These calculated values have been blurred a little, so none is exact.

The entry for Tl dissolved in Co (hcp) at 400 K records the approximate r²SCAN E_seg at the most stable site as -0.7 eV.
In approximate r2SCAN+rVV10 with HSE06 band edges, the valence band lineup (Rb2PbCl6 measured from GeSb2Te4) associated with Fm-3m Rb2PbCl6(111) on R-3m GeSb2Te4(0001) is about -1.63 eV.
The approximate HSE result for the metastable (+/0) donor level above the valence band of a pair made of Hf substituting for Al and a La vacancy (HfAl–VLa) in rhombohedral LaAlO3 (remark: the host may rearrange around Hf_Al–v_La(0)) is about 0.5 eV.
According to approximate r2SCAN with HSE06 band edges, the Schottky barrier Φ_n for erbium monosilicide on silicon (110), with B segregated at the interface (remark: this method failed its lab check; 4f levels left out) equals about 0.73 eV.
The predicted pairing energy for neutral defects (energy cost of separating the pair) for a pair made of Ca substituting for Zr and Hf substituting for Zr (CaZr–HfZr) in monoclinic ZrO2 (remark: the host may rearrange around Ca_Zr–Hf_Zr(0); the host may rearrange around Ca_Zr(0)), using approximate HSE, is 0.0 eV.
As for an interfacial Be impurity occupying the Al, Ga or In site in the In0.5Al0.5P-on-In0.5Ga0.5P(001) heterostructure (impurity sheet density 1.55×10¹⁴ cm⁻²), the bulk-to-interface segregation energy ΔE_seg (In0.5Ga0.5P bulk reference) with approximate r²SCAN comes out at about 0.01 eV.
Approximate r²SCAN | a pair made of Re substituting for Mo and a Mo vacancy (ReMo–VMo) in 2H-MoS2 (No. 194) (remark: the donor level of Re_Mo is probably too deep) | pairing energy for Re_Mo^+ + V_Mo^- → (Re_Mo–V_Mo)^0 (energy cost of separating the pair) | 0.9 eV
Modelling the α2-Ti3Al (0001)/rhombohedral gallium oxide (0001) interface (remark: this method failed a lab check: work of separation) with approximate r2SCAN+rVV10, one finds that the work of interfacial separation is about 1.56 J/m^2.
